Output of a DFT surrogate for materials that may not exist (not first-principles results)

When La replacing Sr in Li4SrP2 [R-3m] (under the most favorable growth conditions for the defect) is calculated with ML-r2SCAN with HSE06 band edges (remark: further charges may be stable), the formation energy with the Fermi level at midgap is -0.39 eV.

When a C antisite on the Th site in Th2ZrAsC3N2 [C2/m] (under the most favorable growth conditions for the defect) is calculated with ML-r2SCAN with HSE06 band edges (remark: further charges may be stable), the formation energy with the Fermi level at midgap is 4.84 eV.

When Cr replacing vanadium in La7V3O18 [P1] (under the most favorable growth conditions for the defect) is calculated with ML-r2SCAN with HSE06 band edges (remark: further charges may be stable), the formation energy with the Fermi level at midgap is -0.21 eV.

We ran an ML model of the study of a defect (r2SCAN, against HSE06's band edges) on an interstitial H atom in Ca3Ga3Ge2TaO14 [P321] (remark: further charges may be stable) and found that its defect formation energy for a midgap Fermi level, minimized over the allowed atomic chemical potentials is 0.22 eV.